ML estimates for real and hypothetical materials (not simulated directly).

When a (112)-oriented surface of Si4B8Ir5Pt15 (#140) is calculated with ML-DFT-r2SCAN, the surface formation energy is 1.7 J/m^2.
When Sr6O5Cl2 (#166) is calculated with ML-DFT-r2SCAN, the bulk modulus B is 60 GPa.
We ran ML-r²SCAN+rVV10 with HSE06 band edges on a CaMg2Sb2(0001)/Si(100) heterostructure, lattice match 2 and found that its VBO (CaMg2Sb2 − Si) is 0.1 eV.
When TePb2WO8 (#7) is calculated with ML-r²SCAN+U+rVV10, the estimated bandgap energy is 2.6 eV.
When a (122)-oriented surface of Cu6Zn2Ge (#2) is calculated with ML-DFT-PBEsol, the electron work function is 4.8 eV.
We ran ML-DFT-r2SCAN on the (123) surface of Na2MnSe2 (Ibam) (from the bulk band edges) and found that its ionization energy is 4.4 eV.
When ReBr4 (#65) is calculated with ML-r²SCAN+rVV10, the heat of formation is -0.4 eV per atom.
We ran ML-DFT-r2SCAN on BeInCrSe4 (#74) (remark: without LO-TO splitting) and found that its ω_max(Γ) is 445 cm-1.
We ran ML-DFT-r2SCAN on Y3Cr2N6 (#12) and found that its heat of formation is -1.2 eV per atom.
When C(O) in Li3SbO4 (#13) (in the growth that favours it most) is calculated with ML-r²SCAN with HSE06 band edges (remark: further charges may be stable), the formation energy with the Fermi level at midgap is 5.1 eV.
We ran ML-DFT-r2SCAN on NaDy(SO4)2 (#11) and found that its mh* is 6 m₀.
We ran ML-DFT-HSE06 on FeGa2Te4 (#164) and found that its estimated bandgap energy is 0.9 eV.
When Ba3Tb4Zn4Sn2S17 (#26) is calculated with ML-DFT-HSE06 (remark: 4f levels left out), the estimated bandgap energy is 2.4 eV.
We ran ML-r²SCAN+rVV10 on P-3m1 MgBr2(0001) on I41/amd YVO4(100) (remark: this method failed a lab check) and found that its W_sep is 0.3 J/m^2.
We ran ML-r²SCAN+rVV10 on Pb(001) on Al-ended V2AlC(0001) (211 MAX structure) (remark: this method failed a lab check) and found that its W_sep is 1.3 J/m^2.
We ran ML-DFT-r2SCAN on the C–Ti antisite pair in Ti3PtC2 (#194) (charge: 0) and found that its defect formation energy E_form of a closely spaced antisite pair is 9.5 eV.
When amorphous S88Sc7Al5 oxynitride with 11% N is calculated with ML-DFT-r2SCAN (remark: a learned potential made the glass), the estimated electronic band gap taking tail states into account is 3.5 eV.
When MgIn on AlGaAs2(001) is calculated with ML-DFT-r2SCAN, the γ_int is 0.2 J/m^2.
We ran ML-r²SCAN with HSE06 band edges on O vacancy in Sr2MgMoO6 (P21/c) (in the growth that favours it most) (remark: further charges may be stable) and found that its formation energy with the Fermi level at midgap is -1.6 eV.
We ran ML-DFT-r2SCAN on Li3RuF7 (P3112) and found that its mh* is 30 m₀.
We ran ML-DFT-r2SCAN on CsTi4AgHg2O11 (#11) (at 300 K) and found that its monoisotopic lattice thermal conductivity is 1.6 W/mK.
When TiInMoF6 (P21) is calculated with ML-r²SCAN+U, the heat of formation is -2.8 eV per atom.
We ran ML-DFT-r2SCAN on BeGaAlTiO6 (Cm) (remark: without LO-TO splitting) and found that its ω_max(Γ) is 869 cm-1.
We ran ML-r²SCAN with HSE06 band edges on Se(Br) in Pb2(BO3)Br (#150) (in the growth that favours it most) (remark: further charges may be stable) and found that its formation energy with the Fermi level at midgap is 0.4 eV.
When ZnO(10-10) contacted by Ni is calculated with ML-r²SCAN with HSE06 band edges (remark: this method failed a lab check), the n-SBH is 0.2 eV.
When TiGe2(010) on top of CuFeO2(01-12) is calculated with ML-r²SCAN+rVV10 (remark: this method failed a lab check), the W_sep is 1.4 J/m^2.
When GaP(110) contacted by Sm is calculated with ML-DFT-r2SCAN, the γ_int is -2.9 J/m^2.
When As(Se) in Cu3AsSe3 (#62) (in the growth that favours it most) is calculated with ML-r²SCAN with HSE06 band edges (remark: further charges may be stable), the formation energy with the Fermi level at midgap is 0.6 eV.
We ran ML-r²SCAN+rVV10 with HSE06 band edges on a ZrH2(101)/ZnO(10-10) stack (remark: this method failed a lab check) and found that its n-SBH is -0.1 eV.
When amorphous Zr53La27Ni20 oxide is calculated with ML-DFT-r2SCAN (remark: a learned potential made the glass), the static dielectric constant ε0 is 23.
We ran ML-HSE06 with spin–orbit coupling on a Ge/Al0.3125Ga0.6875As0.625P0.375 heterostructure, coherently strained to (001)-oriented GaAs0.5Sb0.5 (remark: this method failed a lab check) and found that its CBO (Al0.3125Ga0.6875As0.625P0.375 − Ge) is 0.4 eV.
We ran ML-DFT-r2SCAN on Y2RuV (#123) and found that its heat of formation is -0.1 eV per atom.